- CsPuPSe (R3m, No. 160), germanium replacing phosphorus: ML-r²SCAN+rVV10 with HSE06 band edges (remark: further charges may be stable) transition level above valence band (0/-1) 0.64 eV
- GaN (gallium mononitride) (P42/mnm, No. 136), native nitrogen interstitial: ML-r²SCAN with HSE06 band edges (remark: further charges may be stable) transition level above valence band (0/-1) 2.37 eV
- MgZnTeSe (R3m), Pt on Mg's site: ML-HSE06 hybrid DFT (remark: further charges may be stable) transition level above valence band (0/-1) 1.22 eV
- GaAlAs2 (R3m), Mn on Ga's site: ML-r²SCAN with HSE06 band edges (remark: further charges may be stable) transition level above valence band (0/-1) 0.37 eV
- BaRhF5 (C2/c), F vacancy: ML-HSE06 hybrid DFT (remark: further charges may be stable) transition level above valence band (0/-1) 2.80 eV
- LaY7O12 (C2/c, No. 15), vanadium replacing yttrium: ML-r²SCAN with HSE06 band edges (remark: further charges may be stable) transition level above valence band (0/-1) 4.30 eV
- BaAg2GeSe4 (I222, No. 23), potassium replacing barium: ML-HSE06 hybrid DFT (remark: further charges may be stable) transition level above valence band (0/-1) 0.02 eV
- Bi6SnO8(PO4)2 (C2, No. 5), native oxygen interstitial: ML-r²SCAN with HSE06 band edges (remark: further charges may be stable) transition level above valence band (0/-1) 1.54 eV